# Predictions of a model fitted to DFT for known or invented materials (not simulated directly)

At the ML-DFT-r2SCAN level, monoclinic BaRhBN (P2_1/m, no. 11) shows a width of hyperbolic range of 0.926 eV. According to ML-r²SCAN+rVV10, monoclinic C18H16N2PtS2 (Cc, no. 9) has an elastic constant (C33) of 19 GPa.